Surrogate-model predictions

Compound	Symmetry	System	Theory	Remark	(3+/2+) charge transition level above the VBM [eV]
monoclinic HfO2	P21/c, No. 14	interstitial manganese atom complexed with a tin dopant on a hafnium site	ML-estimated HSE06 hybrid DFT	shallow levels aren't counted	2.02